Surrogate-model predictions

1. GaBO₃ (101̄1) [R3̄c] with a Zr₂Si (211) [I4/mcm] overlayer: ML-predicted r2SCAN+rVV10 (remark: this method failed a lab check: work of separation) work of separation 2.2 J/m²
2. WP₂ (010) [Cmc2₁] with a Zr₂InN (101̄0) [P6₃/mmc] overlayer: ML-predicted r2SCAN+rVV10 work of separation 1.9 J/m²
3. ZrSi₂ (001) [Cmcm] with a FePd (101) [P4/mmm] overlayer: ML-predicted r2SCAN+rVV10 work of separation 3.1 J/m²
4. P6/mmm NdGa2(10-12) on I41/amd Sn(110): ML-predicted r2SCAN+rVV10 work of separation 1.9 J/m²